Nd₂ZrO₄(CrO₄) (No. 173) | ML-r2SCAN | me* in the ab plane 7.1 m_e
Zr₂Pt₂GaSb (No. 122) | ML-r2SCAN | me* in the ab plane 0.92 m_e
Ag₃Y₃HfSe₈ (No. 166) | ML-r2SCAN | me* in the ab plane 0.73 m_e
Zn₃CoTe₄ (No. 156) | ML-r2SCAN | me* in the ab plane 5.5 m_e
CsU(PO₄)₂ (No. 164) | ML-r2SCAN+U | me* in the ab plane 2.31 m_e
SrPd(PO₄)₂ (No. 147) | ML-r2SCAN | me* in the ab plane 10.1 m_e
NiCaCr₂O₈ (No. 148) | ML-r2SCAN | me* in the ab plane 5.8 m_e
CaNa2Se2 (P-3m1) | ML-r2SCAN | me* in the ab plane 0.287 m_e
Cs₂AgBr₇ (No. 139) | ML-r2SCAN+rVV10 | me* in the ab plane 0.154 m_e
Rb2Y2Sn4S9 (P-3) | ML-r2SCAN+rVV10 | me* in the ab plane 0.66 m_e
Cs2Li2TeS (P4mm) | ML-r2SCAN+rVV10 | me* in the ab plane 0.42 m_e
Ra₇Y₆F₃₁ (No. 146) | ML-r2SCAN | me* in the ab plane 0.86 m_e
SrBe₅P₄ (No. 164) | ML-r2SCAN | me* in the ab plane 0.287 m_e
Te3H2O4 (P41212) | ML-r2SCAN+rVV10 | me* in the ab plane 2.11 m_e
ordered EuBr₁.₅I₀.₅ (No. 164) | ML-r2SCAN | me* in the ab plane 0.51 m_e
RbPbBiCl₆ (No. 149) | ML-r2SCAN+rVV10 | me* in the ab plane 0.79 m_e
FrPdCl3 (I4/mmm) | ML-r2SCAN+rVV10 | me* in the ab plane 1.41 m_e
Ni₂V₄O₉ (No. 165) | ML-r2SCAN+U | me* in the ab plane 7.6 m_e
Cd2In2Se5 (P-3m1) | ML-r2SCAN+rVV10 | me* in the ab plane 0.103 m_e
CdPdF₄ (No. 140) | ML-r2SCAN | me* in the ab plane 2.37 m_e
Ac2TeBr4 (R-3m) | ML-r2SCAN | me* in the ab plane 0.70 m_e
ordered CdTe₀.₂Se₀.₈ (No. 156) | ML-r2SCAN+rVV10 | me* in the ab plane 0.112 m_e
RbNiI₃ (No. 194) | ML-r2SCAN+U+rVV10 | me* in the ab plane 3.9 m_e
S12H30BrKN6O6 (R-3) | ML-r2SCAN+rVV10 | me* in the ab plane 1.47 m_e
Rb2NaScCl6 (R-3m) | ML-r2SCAN+rVV10 | me* in the ab plane 5.2 m_e
Cs₃TbSb₂O₆ (No. 164) | ML-r2SCAN | me* in the ab plane 0.93 m_e
SiP₂O₆F₂ (No. 164) | ML-r2SCAN+rVV10 | me* in the ab plane 0.55 m_e
KTbS4 (P4/nbm) | ML-r2SCAN+rVV10 | me* in the ab plane 0.46 m_e
ThHSeI (R3m) | ML-r2SCAN+rVV10 | me* in the ab plane 1.43 m_e
Li₂Cu₂SiO₅ (No. 157) | ML-r2SCAN+U | me* in the ab plane 9.3 m_e
CaNH (No. 129) | ML-r2SCAN+rVV10 | me* in the ab plane 0.59 m_e
KSnFeCl₆ (No. 149) | ML-r2SCAN+U+rVV10 | me* in the ab plane 26.0 m_e